Crystal  Symmetry  Method  Poisson's ratio ν
La5Au4In  R-3m  ML-r²SCAN  0.377
LaRh6In4  P-6m2  ML-r²SCAN  0.368
Y2Au  Pnma  ML-r²SCAN  0.334
LaGaSn  Cmcm  ML-r²SCAN+rVV10  0.243